Rough figures, taken from calculations and perturbed at random

Formula, Symmetry, Case, Functional, Remark, Result
monoclinic HfO2, P21/c, Si_Hf–Si_Hf pair, approximate HSE06 hybrid DFT, -, donor level (1+/0) above E_v 0.86 eV
bixbyite Sc2O3, -, "migration of the copper interstitial, +2 charge state, unpaired electrons: 1", approximate r2SCAN meta-GGA, -, 3D migration barrier 0.16 eV
4H-SiC, P63mc, interstitial C next to interstitial F, approximate HSE06 hybrid DFT, the host may rearrange around C_i–F_i(0), "association energy (neutral pair from neutral constituents, positive = bound) 3.08 eV"
HfZrO4, Pc, "W on Hf's site next to Y on Zr's site, an ordered alloy", approximate HSE06 hybrid DFT, some electrons of W_Hf–Y_Zr(-7) may be the host's own; W_Hf–Y_Zr(-7) may not be converged; some electrons of W_Hf(-6) may be the host's own; W_Hf(-6) may not be converged; the host may rearrange around W_Hf(-6), "association energy ((W_Hf-Y_Zr) (q = -7) from W_Hf (q = -6) + Y_Zr (q = -1), positive = bound) -0.38 eV"